ML-r2SCAN shifted to the HSE06 gap + SOC gives CaBa₃Sb₂O₉ (#186) a Abbe number of 41.6.
ML-r2SCAN meta-GGA predicts that Cr₃CaCu₂Se₈ (#166) has a vibrational free energy (298 K) of -26 meV/atom.
ML-r2SCAN+rVV10 gives C₁₂H₈CdI₂N₄O (#4) an electron mass (along c) of 5.7 m_e.
ML-r2SCAN meta-GGA gives Bi₃AgHf₅ (#12) a density of 13.1 g/cm³.